Hf3O8Sr2 (space group C2/m)
functional: ML-r2SCAN
ionic permittivity: 10

Cl6K2LiTb (space group Fm-3m)
functional: ML-r²SCAN and r²SCAN+rVV10
ionic permittivity: 8

BaCo2Cu5O12P2 (space group P-3)
functional: ML-r²SCAN+U and HSE06
ionic permittivity: 7

As2CuO8Pt (space group P2_1/m)
functional: ML-PBEsol+U
ionic permittivity: 4.0